Approximate values from a learned model (not simulated directly):

ML-r2SCAN run on C4H5N3O5 (space group P1, no. 1) (remark: without LO-TO splitting) finished: highest-frequency Γ mode without LO–TO splitting = 3517 cm-1
ML-r2SCAN run on Cs2Al2O3F2 (space group C2/m) (remark: without LO-TO splitting) finished: highest-frequency Γ mode without LO–TO splitting = 929 cm-1
ML-r²SCAN with HSE06's shift run on amorphous Al76Co24 oxide (remark: a learned potential made the glass; this method failed a lab check) finished: predicted band gap energy by the Tauc method = 4.23 eV
ML-r2SCAN run on VFeRh2 (space group P4/mmm, no. 123) finished: plasma energy = 5.03 eV
ML-r2SCAN run on amorphous Mo68W32 (remark: a learned potential made the glass) finished: mass per unit volume = 12.83 g/cm³
ML-r²SCAN+rVV10 with HSE06 band edges run on Ir(001) on YPO4(100) (zircon structure) finished: electron Schottky barrier = 4.26 eV
ML-r2SCAN run on (001)-oriented NiAuAl2 surface (space group P4/mmm, no. 123) finished: r2SCAN-calculated adsorption energy E_ads for NH3 = -0.76 eV
ML-r²SCAN with hybrid band edges run on a-Sc0.8Hf0.2O0.97N0.42/1L WSe2 gate stack (remark: a learned potential made the glass; this method failed a lab check) finished: CBO (Sc0.8Hf0.2O0.97N0.42 relative to WSe2) = 1.70 eV
ML-r²SCAN and HSE06 run on Zn10Sb5S8Cl5O12 (space group P2_1, no. 4) finished: static relative permittivity = 8.0
ML-HSE06 run on (100)-oriented Be5Te3Se2 surface (space group I-4m2, no. 119), from the bulk band edges finished: E_vac − E_VBM = 5.74 eV
ML-r2SCAN run on Li6O2Te (space group Fd-3m), (331) surface finished: surface energy = 0.61 J m⁻²
ML-r²SCAN with HSE06 band edges run on Y2O3 (space group C2/m, no. 12), phosphorus at an interstitial site, in the growth limit that most favours this defect (remark: further charges may be stable) finished: formation energy for EF in the middle of the band gap = 3.43 eV
ML-r²SCAN+rVV10 run on SrCaCo5As2P2 (space group C2/m) finished: G-modulus = 61 GPa
ML-r²SCAN+rVV10 run on cubic ThP (100)/monoclinic Al2O3 (100) stack (remark: this method failed a lab check) finished: separation work = 0.59 J m⁻²
ML-r2SCAN run on Ga2SeS2 (space group Imm2), (011) surface finished: E_vac − E_VBM = 6.50 eV
ML-r2SCAN run on amorphous 57Al2O3-43La2O3 (mol%) (remark: a learned potential made the glass) finished: εs = 15.8
ML-r²SCAN+U run on K5Rh3F14 (space group P4/mnc, no. 128) finished: G-modulus = 18.2 GPa
ML-r2SCAN run on K4Bi3SbO12 (space group R3, no. 146) finished: static relative permittivity = 10.0
ML-r²SCAN+rVV10 run on Rb4BeGePb26S31 (space group Imm2, no. 44), temperature: 300 finished: κL (avg., isotopically pure, 300 K, r2SCAN-BTE) = 0.61 W/(m·K)
ML-HSE06 run on KNa2Er3Sn18Br54 (space group I4_122, no. 98) (remark: 4f levels left out) finished: predicted energy band gap = 2.61 eV
ML-HSE06 run on (010)-oriented Sr5Pd4Se6 surface (space group Iba2, no. 45), from the bulk band edges finished: E_vac − E_VBM = 4.37 eV
ML-r²SCAN+rVV10 run on Os (10-10) contact to 1L HfS2 finished: rigid work of separation = 1.88 J m⁻²
ML-r2SCAN run on LuMn5Ga5P4 (space group Cmcm, no. 63) finished: G-modulus = 65 GPa
ML-r2SCAN run on ThGe3O8 (space group P2) finished: optical dielectric constant calculated with r2SCAN = 3.76
ML-r²SCAN+U run on MnFe2Mo2(PO4)6 (space group R-3, no. 148) (remark: without LO-TO splitting) finished: highest-frequency Γ mode without LO–TO splitting = 1249 cm-1
ML-r2SCAN run on TiV6Fe2 (space group C2/m, no. 12) (remark: without LO-TO splitting) finished: highest-frequency Γ mode without LO–TO splitting = 337 cm-1
ML-r2SCAN run on VP/Ge (111) finished: interfacial energy γ = 1.51 J m⁻²
ML-r2SCAN run on ScHSe (space group P-6m2) finished: static relative permittivity = 19.4
ML-r2SCAN run on (30-4)-oriented CaBiTiO5 surface (space group P2_1/c, no. 14) finished: surface energy = 0.65 J m⁻²
ML-HSE06 run on NaSbP2S6 (space group P2_1, no. 4) finished: high-frequency dielectric constant = 5.46
ML-r²SCAN+rVV10 run on Cd (0001) on spinel-type ZnAl2O4 (001) (remark: this method failed a lab check) finished: ideal work of separation (W_sep) = 0.53 J m⁻²
ML-r2SCAN run on Ca2MnTeO6 (space group C2/c, no. 15), 300 K finished: phonon thermal conductivity of the isotopically pure crystal = 4.1 W/(m·K)